These calculated values have been blurred a little, so none is exact.

The approximate HSE06+SOC value of the conduction-band offset (Si minus Si0.8125Ge0.15625Sn0.03125) for the Si0.8125Ge0.15625Sn0.03125/Si heterojunction (substrate: Si(001)) is about -0.08 eV.
With the approximate HSE06+SOC functional, the conduction-band offset (InAs0.625Sb0.375 minus GaSb) for the GaSb/InAsSb (37.5% Sb) heterojunction (substrate: GaSb(001)) (remark: a layer has next to no gap) works out to -0.56 eV.
Entry for the CdSe/CdMgSe (50% Cd) heterojunction (substrate: GaSb(001)): approximate HSE06+SOC conduction-band offset (Cd0.5Mg0.5Se minus CdSe) = 0.6 eV.
Approximate HSE06+SOC | In0.125Al0.875As0.375P0.625/In0.375Al0.625As0.25P0.75 on GaAs(110) | conduction-band offset (In0.375Al0.625As0.25P0.75 minus In0.125Al0.875As0.375P0.625) | 0.10 eV
The approximate HSE06+SOC prediction for the conduction-band offset (In0.1875Al0.8125As minus GaP0.5625Sb0.4375) of the GaPSb (43.75% Sb)/InAlAs (18.75% In) heterojunction (substrate: GaP0.5625Sb0.4375(001)) is -0.15 eV.
For the HgZnSe (68.75% Hg)/CdSTe (25% Te) heterojunction (substrate: GaSb(001)), the conduction-band offset (CdS0.75Te0.25 minus Hg0.6875Zn0.3125Se) at the approximate HSE06+SOC level of theory is 1.0 eV.
We consider the AlP/AlGaAs (68.75% Al) heterojunction (substrate: GaAs(001)), for which the approximate HSE06+SOC conduction-band offset (Al0.6875Ga0.3125As minus AlP) is about 0.60 eV.
Evaluating the conduction-band offset (Al0.25Ga0.75Sb minus Hg0.3125Mg0.6875Se) for the HgMgSe (31.25% Hg)/AlGaSb (25% Al) heterojunction (substrate: CdSe(110)) (remark: this method failed a lab check: barrier for electrons) with approximate HSE06+SOC gives about 0.99 eV.
Turning to the AlGaN (6.25% Al)/AlGaN (50% Al) heterojunction (substrate: GaN(0001)), the approximate HSE06+SOC conduction-band offset (Al0.5Ga0.5N minus Al0.0625Ga0.9375N) amounts to about 0.7 eV.
If you need the conduction-band offset (β-Al1.25Ga0.75O3 minus β-Al1.25In0.25Ga0.5O3) for the β-Al1.25In0.25Ga0.5O3/β-(Al0.625Ga0.375)2O3 heterojunction (substrate: β-Al1.25Ga0.75O3(001)), approximate dielectric-dependent hybrid+SOC gives 0.69 eV.
In the case of KTa0.25Nb0.75O3/KNbO3 on NaTa0.25Nb0.75O3(001) (remark: this method failed a lab check: barrier for electrons), the conduction-band offset (KNbO3 minus KTa0.25Nb0.75O3) from approximate dielectric-dependent hybrid+SOC is about -0.19 eV.
We consider ZnS0.0625Te0.9375/InP0.875Sb0.125 on CdS0.5625Se0.4375(110) (remark: this method failed a lab check: barrier for electrons), for which the approximate HSE06+SOC conduction-band offset (InP0.875Sb0.125 minus ZnS0.0625Te0.9375) is about -1.49 eV.
The conduction-band offset (In0.9375Al0.0625As0.5P0.5 minus InP) that approximate HSE06+SOC assigns to the InP/In0.9375Al0.0625As0.5P0.5 heterojunction (substrate: InP(001)) is 0.0 eV.
Density functional theory with approximate HSE06+SOC puts the conduction-band offset (ZnTe minus Hg0.3125Cd0.6875S0.625Te0.375) for Hg0.3125Cd0.6875S0.625Te0.375/ZnTe on GaSb(001) at about 1.64 eV.
